| crystal | symmetry | method | bulk modulus [GPa] |
|---|---|---|---|
| RuPbCuGe | F-43m, no. 216 | ML-r2SCAN | 121 |
| Mn4Nb3V | P4/mmm, no. 123 | ML-r2SCAN | 117 |
| Nb3B2 | P4/mbm, no. 127 | ML-r2SCAN | 249 |
| CuMg(OH)4 | P21/c, no. 14 | ML-r2SCAN+U | 63 |
| Mg5HgTeSe4S | C2, no. 5 | ML-r2SCAN+rVV10 | 49.0 |
| Ca6Cu23 | Fm-3m | ML-r2SCAN | 88 |
| Cu4AuB4 | Immm | ML-PBEsol | 187 |
| Zr3AsTe8 | R-3m, no. 166 | ML-r2SCAN | 20.2 |
| Sc6Zn2ON | Fm-3m, no. 225 | ML-r2SCAN | 111 |
| Hf2Ta6B7 | P4332, no. 212 | ML-r2SCAN | 255 |
| MgAl5 | P1, no. 1 | ML-r2SCAN | 78 |
| MnSiSe3 | R-3, no. 148 | ML-r2SCAN+rVV10 | 34.7 |
| Sc16Sb15Te | Im-3m, no. 229 | ML-r2SCAN+rVV10 | 72 |
| Nb5Si | Cmmm, no. 65 | ML-r2SCAN | 182 |
| CaHf2P3 | I4/mmm | ML-PBEsol | 110 |
| Ba2Y3S6 | C2/m, no. 12 | ML-r2SCAN+rVV10 | 58 |
| Mn4NiPd16Rh | Amm2, no. 38 | ML-r2SCAN | 170 |
| PO | Pbcn | ML-r2SCAN+D4 | 25.2 |
| KSnSb | P31c, no. 159 | ML-r2SCAN | 24.0 |
| Mn2YNbO6 | R3, no. 146 | ML-r2SCAN+U | 154 |
| GaCu3SnGe | P-4m2 | ML-r2SCAN | 100 |
| TaO2Br | Pnma, no. 62 | ML-r2SCAN+rVV10 | 55 |
| Ti5MoSi4 | P4/mmm, no. 123 | ML-r2SCAN | 158 |
| Al4Ga2Ru3W3 | C2, no. 5 | ML-r2SCAN | 215 |